Approximate values from a learned model:

crystal & method & remark & EF − Ev at the interface [eV] \\
\hline
fcc Pt(110) contact on rhombohedral MgB9N(0001) & ML-r²SCAN+rVV10 with HSE06 band edges & this method failed a lab check & 0.89 \\
delafossite PtCoO2(01-12) contact on tetragonal AgInSe2(103) & ML-r²SCAN+rVV10 with HSE06 band edges & this method failed a lab check & 0.83 \\
Pm-3m TiRu(110) on P-31m BaSb2O6(10-12) & ML-r²SCAN+rVV10 with HSE06 band edges & this method failed a lab check & 4.44 \\
I4/mcm Ir3Si(001) on Pnma SnSe(100) & ML-r²SCAN+rVV10 with HSE06 band edges & this method failed a lab check & 0.68 \\
Pnma Co2Si(100) on I4/mmm Ba2HfS4(001) & ML-r²SCAN+rVV10 with HSE06 band edges & this method failed a lab check & 2.10 \\
body-centered tetragonal In(001) contact on wurtz-stannite Cu2ZnSiS4(010) & ML-r²SCAN+rVV10 with HSE06 band edges & this method failed a lab check & 1.55 \\
hexagonal NbN(10-10) contact on tetragonal Ga2AsP(001) [zincblende (100)] & ML-r²SCAN+rVV10 with HSE06 band edges & this method failed a lab check & 0.39 \\
cubic TiC(100) contact on orthorhombic GeAsSe(001) & ML-r²SCAN+rVV10 with HSE06 band edges & this method failed a lab check & 1.57 \\